CaTiO3(100)/AlN(11-20) interface / ML-r2SCAN+rVV10 / interfacial dipole -0.7 eV